Machine-learning estimates, not calculations

Ca on Si moving with a neighbouring V_Si in the +2 charge state in SiC (3C) was studied in surrogate HSE06, where its energy barrier for diffusion (excluding formation) equals 5.29 eV.
Within ML-HSE06, Na at a Hf site next to a F atom at an interstitial site in ferroelectric orthorhombic HfO2 (remark: shallow levels aren't counted) is found to have a thermodynamic charge transition level (0/-1) from the valence band of 1.08 eV.
The nearest-neighbour configuration of Fe at a site normally held by Al and La substituting for Al in α-Al2O3 was studied in surrogate HSE06, where its E_B (neutral) equals 0.31 eV.